Estimates for ideal, clean interfaces

At the estimated r2SCAN+rVV10 level, PtAl (100) on top of KCl (100) (remark: this method failed a lab check: work of separation) shows a work of separation (WoS) of 0.4 J/m². At the estimated r2SCAN+rVV10 level, F-43m AlP(110) on P42/mnm MgF2(110) shows a work of separation (WoS) of 1 J/m². According to estimated r2SCAN+rVV10, Ba2ZrS4 (001) on top of RbBr (110) has a work of separation (WoS) of 0.3 J/m². According to estimated r2SCAN+rVV10, TiSi2 (001) (Fddd) on top of W5Si3 (110) has a work of separation (WoS) of 4.3 J/m². According to estimated r2SCAN+rVV10, Fm-3m Au(111) on I4/mcm Zr2Ni(110) has a work of separation (WoS) of 3.8 J/m². At the estimated r2SCAN+rVV10 level, Hf2Ge (112) on top of ZrMo2 (111) shows a work of separation (WoS) of 5.3 J/m². According to estimated r2SCAN+rVV10, TaON (100) on top of FeP2 (010) has a work of separation (WoS) of 2.3 J/m². At the estimated r2SCAN+rVV10 level, a Sb (0001) coating on LaB6 (111) (calcium hexaboride type) (remark: this method has passed no lab check, and failed one on pairs that react) shows an interfacial cleavage energy of 0.5 J/m². According to estimated r2SCAN+rVV10, Pt2Si3 (10-10) on top of TiAl (110) has a work of separation (WoS) of 2.9 J/m². According to estimated r2SCAN+rVV10, ScRh3 (100) on top of Gd3NbO7 (010) (remark: this method failed a lab check: work of separation) has a work of separation (WoS) of 1.3 J/m². At the estimated r2SCAN+rVV10 level, Im-3m Mo(100) on Pm-3m CuAu3(100) shows a work of separation (WoS) of 3.6 J/m². According to estimated r2SCAN+rVV10, Lu (10-10) on top of YSe (100) has a work of separation (WoS) of 1.5 J/m².